Output of a DFT surrogate for known or invented materials (not calculations).

According to ML-r2SCAN+rVV10, amorphous Sn₈₀P₁₂Si₈ (remark: a learned potential made the glass) has a gravimetric density of 5.6 g/cc.

At the ML-r²SCAN level, monoclinic La₅Co₂Pt (P2, #3) shows an ω_p of 1.8 eV.

According to ML-HSE06, Sn on Ga's site in GaSb (P63mc) (remark: further charges may be stable) has a (+1/0) donor level above the valence band of 0.7 eV.

At the ML-r²SCAN level, Mo3Cr on amorphous ZrO2 (remark: a learned potential made the glass) shows an unrelaxed work of adhesion of 2.9 J/m^2.